Machine-learning estimates, not calculations

When a pair made of a Be-on-Hf substitution and interstitial N in m-HfO<sub>2</sub> is calculated with ML-estimated HSE06 (remark: shallow levels aren't counted), the transition level above valence band (0/-1) is 2.88 eV.